Output of a DFT surrogate for real and hypothetical materials

ML-r²SCAN run on Au, dilute La solute finished: E_sol relative to the pure solute element = -2.16 eV
ML-r²SCAN with HSE06 band edges run on Be4B/H-terminated diamond(111) metal-semiconductor junction (remark: this method failed a lab check) finished: ΦBn = 4.85 eV
ML-r²SCAN run on BiZnRh2 (space group P-6m2) finished: plasma frequency ωp = 5.30 eV
ML-r²SCAN+rVV10 run on amorphous P24Se52S24 (remark: a learned potential made the glass) finished: density = 3.31 g/cm^3
ML-r²SCAN run on Be12MgCa3Sr2N12 (space group P-3m1), neutral beryllium monovacancy, at the Be-rich extreme finished: formation energy = 3.53 eV
ML-r²SCAN run on Ti3AsS2 (space group C2/m) finished: ΔHf = -1.41 eV per atom
ML-r²SCAN run on Y3Ga on SiO2 (remark: a learned potential made the glass; this method failed a lab check) finished: effective metal work function = 3.23 eV
ML-r²SCAN+rVV10 run on cubic Co2FeGa(100) grown on monoclinic HfTe3(001) (remark: this method failed a lab check) finished: W_sep = 1.98 J/m2
ML-r²SCAN with HSE06's shift run on amorphous Ge–As–Sb–S (20 at.% Ge, 10 at.% As, 47 at.% Sb and 23 at.% S) (remark: a learned potential made the glass; this method failed a lab check) finished: predicted Eg (Tauc) = 0.31 eV
ML-r²SCAN+rVV10 run on Re(10-10)/monolayer ZrSe2 contact finished: unrelaxed interfacial cleavage energy = 1.93 J/m2
an ML model of a dielectric-dependent hybrid + SOC run on AgTaO3/Ba0.5Pb0.5Sn0.25Ti0.75O3 heterostructure, (001) orientation, at the in-plane lattice constant of SrTiO3 (remark: this method failed a lab check) finished: CBM of Ba0.5Pb0.5Sn0.25Ti0.75O3 relative to AgTaO3 = -0.37 eV
ML-r²SCAN+rVV10 with HSE06 band edges run on Ba4Sb2O (space group I4mm), native oxygen interstitial, under the most favorable growth conditions for the defect (remark: further charges may be stable) finished: defect formation energy with EF halfway between the VBM and CBM = 1.02 eV
ML-r²SCAN+rVV10 with HSE06 band edges run on I-42d CuAlS2(101) on F-43m InSb(110) finished: VBM of CuAlS2 relative to InSb = -1.09 eV
ML-r²SCAN+rVV10 run on Bi4Sn5Se3S4 (space group F-43m) finished: bulk modulus K = 37.8 GPa
ML-r²SCAN+rVV10 run on amorphous PHfOx (P:Hf = 86:14) (remark: a learned potential made the glass) finished: per-atom formation energy = -2.46 eV per atom
an ML model of a dielectric-dependent hybrid + SOC run on SrTiO3/AgTaO3 on BaHf0.25Ti0.75O3(001) (remark: this method failed a lab check) finished: VBM of SrTiO3 relative to AgTaO3 = -0.19 eV